# Output of a DFT surrogate (not simulated directly)

## α-Pt2Si(100) on monoclinic La2Si2O7(011)
ML-r2SCAN+rVV10 results
interfacial dipole: 2.47 eV

## Fm-3m CaS(100) on I41/amd HfSiO4(101)
ML-r2SCAN+rVV10 results
interfacial dipole: 0.53 eV

## hexagonal GaN(10-10) on tetragonal Cu2CdSnS4(001)
ML-r2SCAN+rVV10 results
interfacial dipole: 0.49 eV

## hexagonal Ti(10-10) on tetragonal InGaSb2(100) [zincblende (110)]
ML-r2SCAN+rVV10 results
interfacial dipole: -0.39 eV

## cubic CaS(100) on cubic La2Hf2O7(110)
ML-r2SCAN+rVV10 results
interfacial dipole: 0.50 eV

## P-3m1 CaZn2As2(0001) on Pnma Cd2GeAs4(100)
ML-r2SCAN+rVV10 results
interfacial dipole: -0.24 eV

## C2/m CuAl(001) on R3m GeTe(11-20)
ML-r2SCAN+rVV10 results
interfacial dipole: -0.22 eV

## tetragonal TiAl3(101) on orthorhombic SrN6(001), lattice match 2
ML-r2SCAN+rVV10 results
interfacial dipole: -0.10 eV

## Fm-3m CaS(100) on F-43m ZnS(110)
ML-r2SCAN+rVV10 results
interfacial dipole: -1.41 eV

## Fm-3m NaCl(100) on P212121 Rb2S5(001)
ML-r2SCAN+rVV10 results
interfacial dipole: 0.31 eV

## rock-salt MgO(100) on chalcopyrite MgGeP2(001)
ML-r2SCAN+rVV10 results
interfacial dipole: -1.28 eV

## cubic Lu2Ti2O7(100) on loellingite FeAs2(010)
ML-r2SCAN+rVV10 results
interfacial dipole: -0.63 eV

## P21/m HfS3(001) on I4/mmm Sr2TiO4(001), fit 2
ML-r2SCAN+rVV10 results
interfacial dipole: 0.64 eV

## cubic NaCl(100) on orthorhombic SrZnO2(001), lattice match 2
ML-r2SCAN+rVV10 results
interfacial dipole: -0.68 eV

## rhombohedral RbYS2(11-20) on wurtzite-stannite Cu2MgSiSe4(010)
ML-r2SCAN+rVV10 results
interfacial dipole: -1.11 eV

## cubic Rb2O(111) on rhombohedral RbSmSe2(10-14)
ML-r2SCAN+rVV10 results
interfacial dipole: -1.25 eV

## orthorhombic FeAl3Si2(100) on tetragonal CuGaS2(103)
ML-r2SCAN+rVV10 results
interfacial dipole: -0.66 eV

## rhombohedral RbDyS2(0001) on cubic BP(110)
ML-r2SCAN+rVV10 results
interfacial dipole: -3.15 eV

## orthorhombic ZrGeTe4(010) on L-Mg2NF(001)
ML-r2SCAN+rVV10 results
interfacial dipole: 0.65 eV

## hexagonal V2AlC(10-10) on tetragonal Na2HgO2(001)
ML-r2SCAN+rVV10 results
interfacial dipole: 1.58 eV

## chalcopyrite AgAlTe2(110) on antifluorite Li2O(111)
ML-r2SCAN+rVV10 results
interfacial dipole: 1.73 eV

## cubic ScPt3(100) on tetragonal SnO2(100)
ML-r2SCAN+rVV10 results
interfacial dipole: -1.73 eV

## hexagonal Nb2AlC(10-10) on tetragonal CdZnTe2(100) [zincblende (110)]
ML-r2SCAN+rVV10 results
interfacial dipole: -0.11 eV

## cubic RbCl(100) on monoclinic MgGeO3(110)
ML-r2SCAN+rVV10 results
interfacial dipole: -1.17 eV